Estimated by a model fitted to DFT

{"compound": "InGaZnO4", "space_group": "P2/m", "system": "Re on Ga's site next to Sn on In's site, an ordered alloy", "method": "estimated HSE06 hybrid DFT", "pairing energy (energy released on pairing) for Re_{Ga} (q = +2) + Sn_{In} (q = +1) → (Re_{Ga}–Sn_{In}) (q = +3) [eV]": -0.56}
{"compound": "ZrHfO4", "space_group": "Pc, monoclinic", "system": "Sr_{Zr}–La_{Zr} pair, alloy with ordered site occupancy", "method": "estimated HSE06 hybrid DFT", "pairing energy (energy released on pairing) for La_{Zr} (q = 0) + Sr_{Zr} (q = +1) → (La_{Zr}–Sr_{Zr}) (q = +1) [eV]": 0.26}
{"compound": "baddeleyite (ZrO2)", "system": "Co_{i}–Cl_{O} pair", "method": "ML-estimated HSE06 hybrid DFT", "pairing energy (energy released on pairing) for Cl_{O} (q = +1) + Co_{i} (q = +2) → (Cl_{O}–Co_{i}) (q = +3) [eV]": -0.27}
{"compound": "ferroelectric orthorhombic HfO2", "system": "Ti_{Hf}–P_{Hf} pair", "method": "surrogate HSE06 hybrid DFT", "pairing energy (energy released on pairing) for P_{Hf} (q = -3) + Ti_{Hf} (q = -2) → (P_{Hf}–Ti_{Hf}) (q = -5) [eV]": -0.27}
{"compound": "wurtzite GaN", "system": "Li_{i}–Mo_{Ga} pair", "method": "ML-estimated HSE06 hybrid DFT", "remark": "shallow levels aren't counted", "donor level (+1/0) above E_v [eV]": 3.03}
{"compound": "cubic Y2O3", "space_group": "Ia-3, cubic", "system": "Sb_{Y}–Ni_{Y} pair", "method": "surrogate HSE06 hybrid DFT", "pairing energy (energy released on pairing) for E_F at midgap [eV]": 0.89}
{"compound": "4H-SiC", "space_group": "P6_3mc, hexagonal", "system": "vacancy-assisted diffusion of substitutional lanthanum on silicon sites, q = -2", "method": "estimated HSE06 hybrid DFT", "migration barrier [eV]": 3.82}
{"compound": "diamond cubic Si", "space_group": "Fd-3m", "system": "interstitial Mn next to interstitial Mn", "method": "surrogate HSE06 hybrid DFT", "pairing energy (energy released on pairing) for Mn_{i} (q = 0) + Mn_{i} (q = +1) → (Mn_{i}–Mn_{i}) (q = +1) [eV]": 1.04}
{"compound": "cubic AlAs", "system": "Ta_{Al}–Si_{Al} pair", "method": "ML-predicted HSE06 hybrid DFT", "pairing energy (energy released on pairing) for Si_{Al} (q = +1) + Ta_{Al} (q = +1) → (Si_{Al}–Ta_{Al}) (q = +2) [eV]": -0.26}
{"compound": "monoclinic Ga2O3", "system": "Na_{i}–F_{O} pair", "method": "surrogate HSE06 hybrid DFT", "pairing energy (energy released on pairing) for F_{O} (q = +1) + Na_{i} (q = +1) + 2 e⁻ → (F_{O}–Na_{i}) (q = 0) [eV]": -0.34}
{"compound": "wurtzite AlN", "space_group": "P6_3mc, hexagonal", "system": "W_{Al}–La_{Al} pair", "method": "ML-estimated HSE06 hybrid DFT", "pairing energy (energy released on pairing) for E_F at the VBM [eV]": -0.32}
{"compound": "α-quartz SiO2", "space_group": "P3_221, trigonal", "system": "Sc_{Si}–N_{O} pair", "method": "ML-predicted HSE06 hybrid DFT", "remark": "shallow levels aren't counted", "double donor level (+2/+1) above E_v [eV]": 1.21}
{"compound": "bixbyite In2O3", "space_group": "Ia-3", "system": "P on O's site next to Sb on In's site", "method": "estimated HSE06 hybrid DFT", "pairing energy (energy released on pairing) for P_{O} (q = +3) + Sb_{In} (q = +2) → (P_{O}–Sb_{In}) (q = +5) [eV]": -1.54}
{"compound": "h-BN", "system": "Be_{B}–Ag_{B} pair", "method": "ML-HSE06 hybrid DFT", "pairing energy (energy released on pairing) for Ag_{B} (q = +1) + Be_{B} (q = -1) → (Ag_{B}–Be_{B}) (q = 0) [eV]": 1.66}
{"compound": "GeO2", "space_group": "P3121", "system": "W migration by the interstitial mechanism, α-quartz, charge +6", "method": "ML-r2SCAN meta-GGA", "migration barrier [eV]": 1.67}
{"compound": "B4 ZnO", "system": "Ta_{Zn}–Ba_{Zn} pair", "method": "ML-HSE06 hybrid DFT", "remark": "shallow levels aren't counted", "double donor level (+2/+1) above E_v [eV]": 2.2}